Surrogate-model predictions

{"formula": "monoclinic HfO2", "sg": "P21/c", "case": "complex of calcium at a hafnium site and substitutional calcium on the hafnium sublattice", "xc": "ML-estimated HSE06", "E_B (neutral) [eV]": 0.58}
{"formula": "tungstenite (WS2)", "sg": "P63/mmc", "case": "extra, interstitial nickel atom beside oxygen substituting for sulfur", "xc": "estimated HSE06", "pair binding energy for a Fermi level at the valence band's top [eV]": 0.1}
{"formula": "β-Ga2O3", "sg": "C2/m", "case": "complex of Y in place of one Ga atom and a Li_i interstitial", "xc": "surrogate HSE06", "binding energy (positive if they attract) (Y_Ga(0) + Li_i(+1) → Y_Ga–Li_i(+1)) [eV]": 0.07}
{"formula": "4H-SiC", "case": "Mg substituting for Si paired with a Fe interstitial", "xc": "ML-HSE06", "complex binding energy, Mg_Si(-1) + Fe_i(+1) → Mg_Si–Fe_i(0) [eV]": 2.07}
{"formula": "monoclinic ZrO2", "case": "one Si atom in place of a host Zr atom next to the In-on-Zr substitution", "xc": "estimated HSE06", "reaction energy gain for In_Zr(-1) + Si_Zr(-2) → In_Zr–Si_Zr(-3) [eV]": -0.1}
{"formula": "wurtzite AlN", "sg": "P63mc", "case": "Zr-on-Al substitution adjacent to Sc substituting for Al", "xc": "ML-HSE06", "pair binding energy at total charge -1 [eV]": 0.58}
{"formula": "c-BN", "case": "Lu occupying one B site next to Ga occupying one B site", "xc": "ML-estimated HSE06", "binding energy (positive if they attract) (Fermi level at the conduction band's bottom) [eV]": 0.14}
{"formula": "theta-Al2O3", "case": "complex of a Li_Al substitution and a Ni interstitial", "xc": "estimated HSE06", "pair binding energy at total charge +2 [eV]": 2.7}
{"formula": "wurtzite GaN", "case": "complex of B occupying one Ga site and interstitial K at nearest-neighbour separation", "xc": "ML-estimated HSE06", "binding energy (positive if they attract) (B_Ga(0) + K_i(+1) → B_Ga–K_i(+1)) [eV]": 0.34}
{"formula": "crystalline InGaZnO4, with Ga and Zn ordered in rows", "case": "Mg-on-In substitution and Fe on the In sublattice on neighbouring sites", "xc": "ML-predicted HSE06", "complex binding energy, Fe_In(0) + Mg_In(-1) → Fe_In–Mg_In(-1) [eV]": 0.01}
{"formula": "bixbyite In2O3", "sg": "Ia-3", "case": "Si in place of one O atom next to a Fe atom at an interstitial site", "xc": "ML-HSE06", "binding energy (positive if they attract) (Si_O(+4) + Fe_i(+2) → Si_O–Fe_i(+6)) [eV]": -1.51}
{"formula": "B1 MgO", "case": "As at an O site paired with substitutional Re on the Mg sublattice", "xc": "surrogate HSE06", "fixed-charge binding energy for As_O(+1) + Re_Mg(+2) → As_O–Re_Mg(+3) [eV]": 0.98}
{"formula": "cubic Sc2O3", "sg": "Ia-3", "case": "complex of Ge on the Sc site and I replacing an O atom", "xc": "estimated HSE06", "fixed-charge binding energy for Ge_Sc(+1) + I_O(+1) → Ge_Sc–I_O(+2) [eV]": 0.71}
{"formula": "zinc-blende ZnSe", "case": "Mn at an interstitial site paired with F on the Se sublattice at nearest-neighbour distance", "xc": "ML-predicted HSE06", "defect-pair binding energy for F_Se(+1) + Mn_i(+1) → F_Se–Mn_i(+2) [eV]": 0.26}
{"formula": "zinc-blende CdTe", "case": "Ga in place of one Cd atom paired with a Sc_Cd substitution", "xc": "estimated HSE06", "binding energy (positive if they attract) (Ga_Cd(+1) + Sc_Cd(+1) → Ga_Cd–Sc_Cd(+2)) [eV]": -0.21}
{"formula": "bixbyite Y2O3", "case": "Ta atom occupying an Y site paired with an O vacancy", "xc": "ML-estimated HSE06", "binding energy (positive if they attract) (Ta_Y(+2) + v_O(+1) → Ta_Y–v_O(+3)) [eV]": -0.34}